Calculated results with some random noise added

GaN, H–F defect pair (H_i–F_i) by approximate DFT-HSE06 (remark: F_i–H_i can rearrange into a lower defect) => donor level (+1/0) above E_v 0.61 eV
sinoite (Si2N2O), Al–Al defect pair (Al_Si–Al_Si) by approximate DFT-HSE06 => binding energy of the complex (positive if bound) for Fermi energy at the valence band edge 0.06 eV
ferroelectric orthorhombic HfO2, N–Mg defect pair (N_O–Mg_Hf) by approximate DFT-HSE06 (remark: the host may rearrange around Mg_Hf–N_O(+5); Mg_Hf–N_O(+5) may not be converged; the host may rearrange around Mg_Hf(0); the host may rearrange around N_O(+5); N_O(+5) may not be converged) => binding energy of the complex (positive if bound) for (Mg_Hf–N_O)^+5 formed from Mg_Hf^0 + N_O^+5 3.15 eV
beta-Si3N4 (P63/m), P on Si's site next to P on Si's site by approximate DFT-HSE06 => binding energy of the complex (positive if bound) for (P_Si–P_Si)^-2 formed from P_Si^-1 + P_Si^-1 0.37 eV
cubic Y2O3 (Ia-3), Ca on Y's site next to Zr on Y's site by approximate DFT-HSE06 => donor level (+1/0) above E_v 0.7 eV
2H-MoS2 (No. 194), Re–O defect pair (Re_Mo–O_S) by approximate DFT-HSE06 (remark: the donor level of Re_Mo is probably too deep) => binding energy of the complex (positive if bound) for (O_S–Re_Mo)^0 formed from O_S^0 + Re_Mo^0 -0.24 eV
MgO, F–B defect pair (F_O–B_Mg) by approximate DFT-HSE06 (remark: B_Mg–F_O can rearrange into a lower defect) => donor level (+1/0) above E_v 5.9 eV
zincblende BN, vacancy–C defect pair (V_B–C_N) by approximate DFT-HSE06 (remark: C_N–v_B can rearrange into a lower defect) => binding energy of the complex (positive if bound) for (C_N–V_B)^-1 formed from C_N^-1 + V_B^0 0.88 eV
4H-SiC (P63mc), P on Si's site next to P on Si's site by approximate DFT-HSE06 => donor level (+1/0) above E_v 2.99 eV
ZnSe, interstitial Cu (Cu_i) diffusion, charge state +1 by approximate DFT-r2SCAN => barrier to long-range migration in three dimensions 0.41 eV
diamond cubic Si (Fd-3m), S on Si's site next to interstitial F by approximate DFT-HSE06 => binding energy of the complex (positive if bound) for Fermi energy at the valence band edge 0.35 eV
α-Al2O3, Cu–N defect pair (Cu_i–N_O) by approximate DFT-HSE06 => binding energy of the complex (positive if bound) for (N_O–Cu_i)^+1 formed from N_O^0 + Cu_i^+1 1.7 eV
antiferrodistortive SrTiO3, vacancy–La defect pair (V_Ti–La_Sr) by approximate DFT-HSE06 (remark: sensitive to the host's soft mode; the perfect host can distort, which the reference lacks; La_Sr–v_Ti can rearrange into a lower defect; v_Ti can rearrange into a lower defect) => binding energy of the complex (positive if bound) for Fermi energy at the conduction band edge -0.01 eV
Ge, migration of the Se_Ge–V_Ge pair, charge state -2 by approximate DFT-r2SCAN => barrier to long-range migration in three dimensions 1.59 eV
monoclinic ZrO2 (P21/c), Sr on Zr's site next to interstitial F by approximate DFT-HSE06 (remark: Sr_Zr–F_i(0) can rearrange into a lower defect; the host may rearrange around Sr_Zr–F_i(0); Sr_Zr–F_i can rearrange into a lower defect; the host may rearrange around Sr_Zr(+2); F_i(+1) can rearrange into a lower defect; F_i can rearrange into a lower defect) => binding energy of the complex (positive if bound) for Fermi level at the host's own trapped hole's level 0.91 eV
zinc-blende CdTe (F-43m), Ga on Cd's site next to a vacancy of Te by approximate DFT-HSE06 => transition level (+3/+1) below E_c 1.02 eV
GaAs, interstitial Cl (Cl_i) diffusion, charge state -1 by approximate DFT-r2SCAN => barrier to long-range migration in three dimensions 0.21 eV
AlN, migration of the Ga_Al–V_Al pair, charge state -3 by approximate DFT-HSE06 => 2D migration barrier in the (0 0 1) plane 2.37 eV
monoclinic Ga2O3, vacancy–In defect pair (V_O–In_Ga) by approximate DFT-HSE06 => binding energy of the complex (positive if bound) for Fermi level at the host's own trapped hole's level 0.12 eV
bixbyite In2O3 (No. 206), vacancy–Si defect pair (V_In–Si_In) by approximate DFT-HSE06 (remark: the host may rearrange around Si_In–v_In(+2); the host may rearrange around v_In(+1)) => binding energy of the complex (positive if bound) for (Si_In–V_In)^+2 formed from Si_In^+1 + V_In^+1 0.53 eV
α-quartz SiO2, Ga–C defect pair (Ga_Si–C_O) by approximate DFT-HSE06 (remark: C_O–Ga_Si(-3) may not be converged; C_O–Ga_Si can rearrange into a lower defect) => triple acceptor level (−2/−3) above E_v 6.21 eV
HfZrO4 (Pc), La on Zr's site next to N on O's site, an ordered alloy by approximate DFT-HSE06 => transition level (0/−2) below E_c 3.65 eV
rutile GeO2 (No. 136), interstitial H (H_i) diffusion, charge state +1 by approximate DFT-r2SCAN => migration barrier along [0 0 1] 0.67 eV
rhombohedral YOF (No. 166), interstitial Zr (Zr_i) diffusion, charge state +2, unpaired electrons: 2 by approximate DFT-r2SCAN (remark: In r2SCAN the search met a form with two or more host atoms on other elements' sites, 4.4 eV under the path's top; If the spin changes on the way, to 0 unpaired electrons, the barrier in r2SCAN could be as low as 4.44 eV; If the spin changes on the way, to 0 unpaired electrons, the barrier in HSE06 could be as low as 4.43 eV) => 2D migration barrier in the (0 0 1) plane 4.58 eV
hafnon (HfSiO4), Ti–La defect pair (Ti_Hf–La_Hf) by approximate DFT-HSE06 => donor ionization energy (+1/0) 7.25 eV
cubic BAs (No. 216), boron–arsenic divacancy (V_B–V_As) by approximate DFT-HSE06 (remark: v_As–v_B(-1) can rearrange into a lower defect; v_As–v_B(-2) can rearrange into a lower defect; v_As–v_B can rearrange into a lower defect) => double acceptor level (−1/−2) above E_v 1.11 eV
InGaZnO4 (No. 10), W–Li defect pair (W_In–Li_Zn), an ordered alloy by approximate DFT-HSE06 (remark: W_In(+3) may not be converged) => binding energy of the complex (positive if bound) for Fermi energy at mid-gap 0.83 eV
wurtzite ZnO (P63mc), Cu on Zn's site next to S on O's site by approximate DFT-HSE06 (remark: Cu_Zn–S_O(+4) may not be converged; Cu_Zn–S_O can rearrange into a lower defect) => transition level (+4/+2) below E_c 2.27 eV
CuAu-I ordered InGaAs2 (P-4m2), C on As's site next to Si on Ga's site, an ordered alloy by approximate DFT-HSE06 (remark: C_As–Si_Ga(0) can rearrange into a lower defect) => binding energy of the complex (positive if bound) for neutral defects 1.3 eV
GaP (F-43m), Cu migration by the interstitial mechanism, zinc-blende, charge +1 by approximate DFT-r2SCAN => barrier to long-range migration in three dimensions 0.36 eV
wurtzite BeO, H–B defect pair (H_i–B_Be) by approximate DFT-HSE06 => transition level (0/−2) above E_v 7.79 eV
rhombohedral LaAlO3 (No. 167), H–Mg defect pair (H_i–Mg_Al) by approximate DFT-HSE06 => binding energy of the complex (positive if bound) for (Mg_Al–H_i)^+1 formed from Mg_Al^0 + H_i^+1 0.74 eV